{"formula": "amorphous germanium-arsenic-tellurium-selenium (5 at.% Ge, 30 at.% As, 20 at.% Te and 45 at.% Se)", "xc": "ML-r2SCAN+rVV10", "remark": "a learned potential made the glass", "mass density (ρ) [g cm⁻³]": 4.7}
{"formula": "TiN/Si(111)", "xc": "ML-r²SCAN", "energy per unit interface area [J/m^2]": 1.8}
{"formula": "Cu2HfF8", "sg": "I422, No. 97", "xc": "ML-r2SCAN+U and HSE06", "static k value": 7}
{"formula": "Ni2TiSi", "sg": "Cmcm, No. 63", "case": "(010) surface", "xc": "ML-RPBE", "RPBE Ead(NH) [eV]": -0.6}